Estimates, from a fitted model

For each compound: ML-estimated cell parameter a [Å]; ML-estimated Debye temperature [kelvins]
GaPCl6 (space group Fm-3m, cubic): 10.15 152
SmSe6.31In5.69 (space group I4/mmm): 7.14 187
TbZn3(OH)6Cl3 (space group P-3m1, trigonal): 6.78 321
LuNi0.01Rh2.99C0.444 (space group Pm-3m, cubic): 4.745 307
Tb0.2Dy0.8Ni0.72Bi2.14 (space group P4/nmm, tetragonal): 5.927 174
Ag2HgBr4 (space group I-4): 7.49 90.0
Ni7Ag3 (space group P63/mmc, hexagonal): 3.129 326
CuCs1.8Ti0.2Se4 (space group Fd-3m, cubic): 12.17 145